# Estimates from a network trained on simulations

1. tetragonal CuGe$_3$O$_4$Ti$_4$Y$_7$ (space group I4mm, #107): ML-r2SCAN meta-GGA visible transmittance T$_{vis}$ at a film thickness of 10 nm 32.9 %
2. tetragonal As$_2$Hf$_3$ (space group P4/m, #83): ML-r2SCAN meta-GGA visible transmittance T$_{vis}$ at a film thickness of 10 nm 27.2 %
3. orthorhombic Ge$_3$Y$_2$Yb (space group Cmc2$_1$, #36): ML-r2SCAN meta-GGA visible transmittance T$_{vis}$ at a film thickness of 10 nm 30.0 %
4. Sc6Tl2CO (space group Fm-3m): ML-r2SCAN meta-GGA visible transmittance T$_{vis}$ at a film thickness of 10 nm 23.9 %
5. cubic CaLaRh$_4$ (space group F-43m, #216): ML-r2SCAN meta-GGA visible transmittance T$_{vis}$ at a film thickness of 10 nm 27.3 %
6. orthorhombic InS$_3$Sn$_2$ (space group Immm, #71): ML-r2SCAN+rVV10 visible transmittance T$_{vis}$ at a film thickness of 10 nm 20.1 %
7. monoclinic P$_6$ScZr$_5$ (space group C2/m, #12): ML-r2SCAN meta-GGA visible transmittance T$_{vis}$ at a film thickness of 10 nm 43.5 %
8. rhombohedral AsCa$_2$Ir$_3$P$_3$Pd (space group R-3, #148): ML-r2SCAN meta-GGA visible transmittance T$_{vis}$ at a film thickness of 10 nm 33.3 %
9. rhombohedral V$_6$Zr (space group R-3, #148): ML-r2SCAN meta-GGA visible transmittance T$_{vis}$ at a film thickness of 10 nm 18.3 %
10. CaMgGeAl (space group Cmc21): ML-r2SCAN meta-GGA visible transmittance T$_{vis}$ at a film thickness of 10 nm 18.2 %
11. trigonal MgPt$_2$Si$_2$Sr (space group P-3m1, #164): ML-r2SCAN meta-GGA visible transmittance T$_{vis}$ at a film thickness of 10 nm 44.8 %
12. monoclinic Ag$_5$CdTe$_6$ (space group C2/m, #12): ML-r2SCAN meta-GGA visible transmittance T$_{vis}$ at a film thickness of 10 nm 63.4 %
13. hexagonal GaLa$_4$S$_2$Te (space group P-6m2, #187): ML-r2SCAN+rVV10 visible transmittance T$_{vis}$ at a film thickness of 10 nm 55.6 %
14. orthorhombic Ag$_2$IrSi$_6$ (space group Pbam, #55): ML-r2SCAN meta-GGA visible transmittance T$_{vis}$ at a film thickness of 10 nm 21.0 %
15. rhombohedral CaInPt$_4$Sn$_2$ (space group R-3m, #166): ML-r2SCAN meta-GGA visible transmittance T$_{vis}$ at a film thickness of 10 nm 33.3 %
16. orthorhombic CCo$_2$Ni (space group Cmcm, #63): ML-r2SCAN meta-GGA visible transmittance T$_{vis}$ at a film thickness of 10 nm 19.8 %
17. monoclinic Ag$_5$Al$_2$ (space group C2/m, #12): ML-r2SCAN meta-GGA visible transmittance T$_{vis}$ at a film thickness of 10 nm 30.1 %
18. monoclinic Ga$_5$Sn$_2$ (space group C2/m, #12): ML-r2SCAN meta-GGA visible transmittance T$_{vis}$ at a film thickness of 10 nm 10.0 %
19. BaNi4Zn (space group F-43m): ML-r2SCAN meta-GGA visible transmittance T$_{vis}$ at a film thickness of 10 nm 26.8 %
20. Zr2HfCu (space group P4/mmm): ML-r2SCAN meta-GGA visible transmittance T$_{vis}$ at a film thickness of 10 nm 22.1 %
21. monoclinic C$_2$GeO$_3$Sc$_6$ (space group C2/m, #12): ML-r2SCAN meta-GGA visible transmittance T$_{vis}$ at a film thickness of 10 nm 42.0 %
22. LaAuGa2 (space group Pnma): ML-r2SCAN meta-GGA visible transmittance T$_{vis}$ at a film thickness of 10 nm 15.1 %
23. Hf2CoCuSn2 (space group P3m1): ML-r2SCAN meta-GGA visible transmittance T$_{vis}$ at a film thickness of 10 nm 19.8 %
24. orthorhombic AlFe$_3$Ru$_4$ (space group Pmmm, #47): ML-r2SCAN meta-GGA visible transmittance T$_{vis}$ at a film thickness of 10 nm 14.9 %
25. monoclinic Ge$_3$Ir$_2$ (space group C2/c, #15): ML-r2SCAN meta-GGA visible transmittance T$_{vis}$ at a film thickness of 10 nm 25.2 %
26. hexagonal Al$_3$Ni$_2$U (space group P6/mmm, #191): ML-r2SCAN meta-GGA visible transmittance T$_{vis}$ at a film thickness of 10 nm 25.4 %
27. orthorhombic GaGeMgPd (space group Amm2, #38): ML-r2SCAN meta-GGA visible transmittance T$_{vis}$ at a film thickness of 10 nm 19.0 %
28. triclinic Pr8GeAs3S4 (space group P1): ML-r2SCAN+rVV10 visible transmittance T$_{vis}$ at a film thickness of 10 nm 57.2 %
29. orthorhombic NiPt$_3$ScZr$_3$ (space group Imm2, #44): ML-r2SCAN meta-GGA visible transmittance T$_{vis}$ at a film thickness of 10 nm 23.6 %
30. tetragonal Cu$_3$P$_4$SbSr$_2$ (space group P-4m2, #115): ML-r2SCAN meta-GGA visible transmittance T$_{vis}$ at a film thickness of 10 nm 35.0 %
31. tetragonal Ba$_4$NiPt (space group P4/mcc, #124): ML-r2SCAN meta-GGA visible transmittance T$_{vis}$ at a film thickness of 10 nm 43.3 %
32. tetragonal CoCu$_2$Ga$_7$ (space group P4/mnc, #128): ML-r2SCAN meta-GGA visible transmittance T$_{vis}$ at a film thickness of 10 nm 10.7 %